Estimates, from a fitted model

GaSb₄Te₄Se₄ -> ML-estimated atomic volume: 29 Å³/atom
Yes — the room-temperature ML-estimated volume per atom of VGa (Cmcm) is 15.25 Å^3.